These calculated values have been blurred a little, so none is exact

monoclinic ZrO2 (space group P21/c), Sr on the Zr sublattice adjacent to a single Nb atom replacing Zr / approximate HSE06 / fixed-charge binding energy (q = -2) 0.22 eV